Output of a DFT surrogate for materials that may not exist.

Calculations on the Ba$_{x}$Sr$_{1-x}$HfO$_{3}$ (x = 0.5)/LaScO$_{3}$ interface, coherently strained to (001)-oriented La$_{0.5}$Bi$_{0.5}$Sc$_{0.5}$Lu$_{0.5}$O$_{3}$ with an ML model of a dielectric-dependent hybrid with spin–orbit coupling (remark: this method failed a lab check) yield a CBO (LaScO$_{3}$ − Ba$_{0.5}$Sr$_{0.5}$HfO$_{3}$) of 0.6 eV.